Estimates, from a fitted model

ML-estimated highest optical phonon frequency [cm^-1]
Br5Hg2In, 247
Gd2GeO5, 820
Pnma CLiOS, 1669
Mo3NiO8Zn, 806
Cl3N, 995
Al0.05In0.95P, 363
P3Sr5, 240
Li4N6Si2Sr3, 898
P-1 Rb2Mn(WO4)2, 956
La2.69Ho0.31NbO7, 821
Br11Si5, 477
Cl12SnZr2, 415
I4/mcm BInN2, 1307
MnS4V2, 394
NiO5Sr4, 500
Cs3Tl2SnBi9Se18, 193
Ho2Ni3Br6Cl6, 341
F12ReTe2, 726
I9Rb3Si2, 376
CdO6Ru2, 664
PbSn0.48Ti0.52O3, 701
Fm-3m I6K2Pd, 199
Nd2Mn2S7, 398
NiGeS3, 443